Estimates from a network trained on simulations (not calculations):

At the ML-r2SCAN+rVV10 with HSE06 band edges level, Mg on In's site in ZnInAsSe (R3m) (remark: further charges may be stable) shows a trap level Et − Ev (0/-) of 0.0 eV. According to ML-DD-RSH-CAM, the point defect S(Hf) in BeCs2HfS4 (Fddd) (remark: further charges may be stable) has a trap level Et − Ev (0/-) of 2.9 eV. At the ML-HSE06 level, the point defect V(N) in C2N3Na (Cmc21) (remark: further charges may be stable) shows a trap level Et − Ev (0/-) of 4.2 eV. At the ML-r2SCAN with HSE06 band edges level, the point defect Si(B) in B6O11Sr2 (P2/c) (remark: further charges may be stable) shows a trap level Et − Ev (0/-) of 5.1 eV.